Ag3GaS2(0001) slab (P63/mmc) by ML-RPBE => RPBE-calculated chlorine adsorption energy ΔE_Cl* 0.08 eV